ordered NaSi0.5Sn0.5AgTe1.5S1.5 [P21, no. 4] by ML-r2SCANh -> estimated VBM–CBM gap 1.96 eV
S-As-Si glass (26 at.% As and 7 at.% Si, balance S) by ML-r²SCAN (remark: a learned potential made the glass) -> static dielectric constant ε0 6.99
Sc4Pm2SnAl(01-15) slab [R-3m, no. 166] by ML-r²SCAN -> WF 3.28 eV
HfMo6Si4 [P-6m2] by ML-r²SCAN -> bulk modulus K 229 GPa
KErTe2(0001) (R-3m) deposited on SiGe(110) (F-43m) by ML-r2SCAN+rVV10 (remark: this method failed a lab check) -> W_sep 0.39 J/m2
Ga solute in Al at 850 K by ML-r²SCAN -> intergranular segregation free energy -0.24 eV
Zr on InAlP2(110) by ML-r²SCAN -> interfacial energy -1.80 J/m2
Ti3SiC(130) slab [Cmcm, no. 63] by ML-RPBE -> RPBE ΔE_ads(*O) -2.66 eV
Th2MoN2 [P4/nmm, no. 129] by ML-PBEsol -> room-temperature resistivity 18.0 μΩ cm
amorphous Nb61Sc39 oxynitride with 32% N by ML-r2SCAN+rVV10 (remark: a learned potential made the glass) -> formation energy per atom (E_form) -2.64 eV per atom
K2P2O8 [P-1] by ML-r²SCAN -> hole effective mass mh* 18.9 m_e
HfNiP2 [P4/nmm, no. 129] by ML-r²SCAN -> room-temperature resistivity 24.5 μΩ cm